Estimates from a network trained on simulations for known or invented materials (not first-principles results):

crystal & space group & method & free-carrier plasma frequency [eV] \\
\hline
SbTa & Pnma & ML-r2SCAN & 2.55 \\
Nb$_2$MoCo & Pm, #6 & ML-r2SCAN & 3.47 \\
Y$_3$Ni$_4$Ge$_2$Si$_2$ & Immm, #71 & ML-r2SCAN & 3.18 \\
Au2NbOsTi2 & I41/amd, No. 141 & ML-r2SCAN & 3.41 \\
Hf$_4$MoZn$_3$ & P4/mmm, #123 & ML-r2SCAN & 3.32 \\
ErAuMn & Imm2 & ML-r2SCAN & 2.49 \\
SmLiIrO$_6$ & P6/mmm, #191 & ML-r2SCAN & 1.28 \\
Bi2Cs3Ir & Ibam, No. 72 & ML-r2SCAN+rVV10 & 1.41 \\
ThU3Si4F4 & P4332 & ML-r2SCAN & 1.36 \\
Y$_5$Mg$_4$ZrFeCo & C222$_1$, #20 & ML-r2SCAN & 1.97 \\
NbPd$_9$Sn$_2$ & P4/mmm, #123 & ML-r2SCAN & 2.46 \\
Sr$_2$Cu$_4$SnSi$_3$ & P-4m2, #115 & ML-r2SCAN & 5.50 \\